Estimates only: a machine-learned model predicted what each named method would give, and no value below is a calculation or measurement. Some random noise has been added.

For CuAu(101) bonded to rhombohedral oxyfluoride-type YOF(0001) with Mg at 0.89 monolayer coverage in between (remark: not checked against measurements), the ML-estimated r2SCAN work of separation (relaxed, with the impurity staying on whichever surface gives the lower energy) is 0.6 J/m^2.
Within ML-estimated r2SCAN, the work of separation (relaxed, with the impurity staying on whichever surface gives the lower energy) for the Sn(100)/W5Si3-type Mo5Si3(101) stack with 12.5 F atoms per square nanometre between the layers (remark: not checked against measurements) comes to about 0.2 J/m^2.
In the ML-estimated r2SCAN description of wurtzite-type BeO(11-20) coated with Os(0001), with Cl at 8.6 atoms per nm² at the boundary (remark: not checked against measurements), the interfacial work of separation is 0.2 J/m^2.
At the ML-estimated r2SCAN+rVV10 level, the relaxed work of separation (impurity left on the energetically preferred surface) for a film of Zn(0001) on CrB-type NbB(111) with F at an areal density of 13.4 nm^-2 at the interface (remark: this method has passed no lab check, and failed one on pairs that react) is about 0.5 J/m^2.
Method: ML-estimated r2SCAN; property: impurity-modified work of separation; structure: the TiN(001)/Mo-terminated CuAl2-type Mo2B(001) stack with H at a coverage of 1/2 ML between the layers (remark: not checked against measurements); value: about 0.6 J/m^2.
When the TiN(001)/Mo-terminated A15-type Mo3Si(110) stack with F at an areal density of 8.9 nm^-2 between the layers (remark: not checked against measurements) is treated with ML-estimated r2SCAN, the work of separation (relaxed, with the impurity staying on whichever surface gives the lower energy) is 0.8 J/m^2.
[ML-estimated r2SCAN+rVV10] The work of separation for Bi(0001) on MnP-type PtSi(111) with S at 3.8 atoms per nm² between them (remark: this method has passed no lab check, and failed one on pairs that react) is 0.8 J/m^2.
The short answer is that the ML-estimated r2SCAN relaxed adhesion energy (work per area to split the interface, minimized over which surface keeps the impurity) for the Co(0001)/CrB-type VB(111) stack with 1.0e15 N atoms per square centimetre between the layers (remark: not checked against measurements) is 3.0 J/m^2.
The work of separation for a layer of Cu(111) on a substrate of rock salt-type HfN(001) with a sheet density of 1.2e15 S atoms per cm² sandwiched between them (remark: this method has passed no lab check, and failed one on pairs that react), according to ML-estimated r2SCAN+rVV10, is 2.0 J/m^2.
The ML-estimated r2SCAN result for the work of adhesion (energy per area to part the interface into relaxed surfaces, leaving the impurity where the energy is lower) of an interface holding 1.2e15 atoms/cm² of B between W(110) and B-terminated aluminium diboride-type HfB2(0001) (remark: not checked against measurements) is about 2.9 J/m^2.
